Surrogate-model predictions for possibly hypothetical materials.

[ML-r2SCAN+rVV10] GeI14Rb4Th2 [Pca2_1, orthorhombic]: electron band mass = 5.6 m_e